Output of a DFT surrogate for materials that may not exist.

[ML-r²SCAN] LaPtSiN in P4/nmm: formation energy from the elements = -1.38 eV atom⁻¹
[ML-r²SCAN+rVV10] MgZr2N3 in P-3m1: formation energy from the elements = -1.75 eV atom⁻¹